{"compound": "K2CdPb", "space_group": "No. 216", "method": "ML-DFT (r2SCAN)", "T_lum (film thickness 10 nm) [%]": 23}
{"compound": "ScTa8CrSb", "space_group": "No. 10", "method": "ML-DFT (r2SCAN)", "T_lum (film thickness 10 nm) [%]": 21}
{"compound": "Sm2YAlSb", "space_group": "P4/mmm", "method": "ML-DFT (r2SCAN)", "T_lum (film thickness 10 nm) [%]": 30}
{"compound": "DyZn2Ge", "space_group": "No. 123", "method": "ML-DFT (r2SCAN)", "T_lum (film thickness 10 nm) [%]": 14}